ML estimates:

CGe (space group #12), (110) surface; ML-r2SCAN; vacuum work function: 4.9 eV
NaZrSe2 (space group #166), (0001) surface; ML-r2SCAN+rVV10; vacuum work function: 1.7 eV